Within ML-r2SCAN with HSE06's shift, amorphous Te<sub>0.41</sub>Ga<sub>0.33</sub>Se<sub>0.19</sub>Si<sub>0.07</sub> (remark: a learned potential made the glass; this method failed a lab check) is found to have an estimated Tauc gap of 1.19 eV.
amorphous Te<sub>0.73</sub>Sb<sub>0.17</sub>Se<sub>0.1</sub> was studied in ML-r2SCAN with HSE06's shift (remark: a learned potential made the glass; this method failed a lab check), where its estimated Tauc gap equals 0.53 eV.